Formula & Space group & Method & Result \\
\hline
sodium tellurate(VI) & R-3, no. 148 & ML-DFT-r2SCAN & magnetization M 0.000 μB/atom \\
YIrH6 & P2_1/m, no. 11 & ML-r2SCAN shifted to the HSE06 gap & maximum theoretical PV efficiency for a 0.5-micrometer-thick absorber (direct absorption only) 1.4 % \\